PtSn2 on a CdSe (10-10) substrate by ML-DFT (r2SCAN) -> interfacial energy 0.65 J m⁻²
NbRh on a BeTe (001) substrate by ML-DFT (r2SCAN) -> interfacial energy 0.86 J m⁻²
TaIr on ZnTe(110) by ML-DFT (r2SCAN) -> interfacial energy 1.39 J m⁻²
V3Rh on an InGaP2 (110) substrate by ML-DFT (r2SCAN) -> interfacial energy 0.53 J m⁻²
Tb on a ZnO (0001) substrate by ML-DFT (r2SCAN) -> interfacial energy -7.10 J m⁻²
TaC on 6H-SiC(000-1) by ML-DFT (r2SCAN) -> interfacial energy 1.69 J m⁻²
YRh on InAs(110) by ML-DFT (r2SCAN) -> interfacial energy -0.42 J m⁻²
TiB2 on a CdS (000-1) substrate by ML-DFT (r2SCAN) -> interfacial energy 0.92 J m⁻²
YCu2 on Ge(111) by ML-DFT (r2SCAN) -> interfacial energy -0.75 J m⁻²
LaPd3 on a Ga2AsP (110) substrate by ML-DFT (r2SCAN) -> interfacial energy 0.13 J m⁻²
NiSi2 on InAs(110) by ML-DFT (r2SCAN) -> interfacial energy 1.02 J m⁻²
V2AlC on a ZnSe (110) substrate by ML-DFT (r2SCAN) -> interfacial energy 0.53 J m⁻²